Calculated results with some random noise added

| crystal | space group | case | theory | remark | result |
|---|---|---|---|---|---|
| rutile titanium dioxide | - | V_Ti-mediated Ga_Ti diffusion, q=-5 | approximate r2SCAN | The guest and the vacancy have formal charges of one sign, so they may repel, and be kept together only by the definition | Em in the (0 0 1) plane 1.44 eV |
| zinc-blende ZnS | F-43m | Na on Zn's site next to interstitial H | approximate HSE06 | - | association energy (Fermi level at the conduction band minimum, positive = bound) -0.53 eV |
| rhombohedral lanthanum aluminate | - | pair made of N on the O site and a La vacancy | approximate HSE06 | - | association energy ((N_O-V_La) (q = +1) formed from N_O (q = +3) + V_La (q = -2), positive = bound) 3.36 eV |
| 4H-silicon carbide | - | pair made of N on the C site and a C vacancy | approximate HSE06 | - | (3+/2+) level relative to the valence band maximum 0.44 eV |
| monoclinic hafnium oxide | #14 | pair made of Lu on the Hf site and a Li interstitial | approximate HSE06 | some electrons of Lu_Hf–Li_i(-1) may be the host's own | (0/-) level relative to the valence band maximum 5.54 eV |
| gallium arsenide | - | pair made of As on the Ga site and Zn on the Ga site | approximate HSE06 | - | (+/0) level relative to the valence band maximum 0.79 eV |
| cubic diamond (carbon) | - | pair made of a C vacancy and a H interstitial | approximate HSE06 | - | association energy (neutral defects, positive = bound) 6.34 eV |
| Sc2O3 | Ia-3 | Zn migration by the interstitial mechanism, bixbyite, charge +2 | approximate r2SCAN | - | 3D migration barrier 0.89 eV |
| 2H-MoS2 | P63/mmc | vacancy of Mo next to a vacancy of S | approximate HSE06 | - | association energy (neutral defects, positive = bound) 2.23 eV |
| hexagonal lanthanum oxide | #164 | pair made of Si on the La site and a native O interstitial | approximate HSE06 | the host may rearrange around Si_La–O_i(-3) | (-/3-) level relative to the valence band maximum 4.63 eV |
| CuAu-I ordered In0.5Ga0.5As | - | pair made of Te on the As site and Te on the As site, atomically ordered alloy | approximate HSE06 | - | association energy (neutral defects, positive = bound) -0.75 eV |
| silicon | - | pair made of Al on a lattice site and Pt on a lattice site | approximate HSE06 | - | association energy (Fermi level at the valence band maximum, positive = bound) 1.16 eV |